## Te71Se17Ge12 glass
ML-r²SCAN+rVV10 results
remark: a learned potential made the glass
formation energy E_f: 0.06 eV per atom

## amorphous Ag29Se53Te18
ML-r²SCAN+rVV10 results
remark: a learned potential made the glass
formation energy E_f: 0.02 eV per atom

## In2O3-Al2O3-SiO2-SnO2 glass (25.2 mol% In2O3, 23 mol% Al2O3 and 20.7 mol% SnO2, balance SiO2)
ML-r²SCAN+rVV10 results
remark: a learned potential made the glass
formation energy E_f: -2.45 eV per atom

## Fe62Hf22B16 glass
ML-r²SCAN results
remark: a learned potential made the glass
formation energy E_f: -0.04 eV per atom

## TiO2-doped SrO glass (18 mol% TiO2)
ML-r²SCAN+rVV10 results
remark: a learned potential made the glass
formation energy E_f: -3.13 eV per atom

## amorphous Sn41In25Zn18Al16 oxide
ML-r²SCAN+rVV10 results
remark: a learned potential made the glass
formation energy E_f: -1.96 eV per atom

## As78Ge15Te7 glass
ML-r²SCAN+rVV10 results
remark: a learned potential made the glass
formation energy E_f: 0.10 eV per atom

## S43Te35Ge22 glass
ML-r²SCAN+rVV10 results
remark: a learned potential made the glass
formation energy E_f: -0.12 eV per atom

## amorphous La33B33Hf26Si8 oxide
ML-r²SCAN+rVV10 results
remark: a learned potential made the glass
formation energy E_f: -3.38 eV per atom

## SiO2-TiO2-La2O3 glass (25.6 mol% TiO2 and 11.1 mol% La2O3, balance SiO2)
ML-r²SCAN+rVV10 results
remark: a learned potential made the glass
formation energy E_f: -3.22 eV per atom

## Se55Sb29Ge16 glass
ML-r²SCAN+rVV10 results
remark: a learned potential made the glass
formation energy E_f: -0.18 eV per atom

## C78Fe22 glass (1.859 g/cm3)
ML-r²SCAN+rVV10 results
remark: a learned potential made the glass
formation energy E_f: 0.57 eV per atom

## Si0.54N0.23H0.23 glass (2.355 g/cm3)
ML-r²SCAN+rVV10 results
remark: a learned potential made the glass
formation energy E_f: -0.29 eV per atom

## P78Ta13Ni9 glass
ML-r²SCAN results
remark: a learned potential made the glass
formation energy E_f: -0.19 eV per atom

## SiO2/In2O3/Ga2O3-doped GeO2 glass (10 mol% SiO2, 6.1 mol% In2O3 and 5 mol% Ga2O3)
ML-r²SCAN+rVV10 results
remark: a learned potential made the glass
formation energy E_f: -1.84 eV per atom

## Se80Te17Sb3 glass
ML-r²SCAN+rVV10 results
remark: a learned potential made the glass
formation energy E_f: 0.09 eV per atom

## amorphous Ge18In17As6Se59
ML-r²SCAN+rVV10 results
remark: a learned potential made the glass
formation energy E_f: -0.33 eV per atom

## Si0.76C0.24 glass (2.191 g/cm3)
ML-r²SCAN+rVV10 results
remark: a learned potential made the glass
formation energy E_f: 0.35 eV per atom

## La0.63Y0.23Si0.14O1.3N0.18 glass
ML-r²SCAN+rVV10 results
remark: a learned potential made the glass
formation energy E_f: -3.37 eV per atom

## Se60Ge35As5 glass
ML-r²SCAN+rVV10 results
remark: a learned potential made the glass
formation energy E_f: -0.16 eV per atom

## CaO-TiO2-B2O3 glass (19.1 mol% TiO2 and 6.4 mol% B2O3, balance CaO)
ML-r²SCAN+rVV10 results
remark: a learned potential made the glass
formation energy E_f: -3.18 eV per atom

## N95Sr5 glass
ML-r²SCAN results
remark: a learned potential made the glass
formation energy E_f: -0.66 eV per atom

## amorphous Al42La39Li19 oxide
ML-r²SCAN+rVV10 results
remark: a learned potential made the glass
formation energy E_f: -3.33 eV per atom

## Si0.66Ca0.34O0.88N0.52 glass
ML-r²SCAN+rVV10 results
remark: a learned potential made the glass
formation energy E_f: -2.41 eV per atom